ML estimates for materials that may not exist (not calculations).

TiGaYO5 (space group Pbam), Va_Ga migration, ion charge: 1, path: the easiest by ML-HSE06 on a learned potential's paths -> migration barrier 1.5 eV
CrKP2S7 (space group C2), S interstitial migration, path: the easiest by ML-r2SCAN+rVV10 on a learned potential's paths -> migration barrier 0.7 eV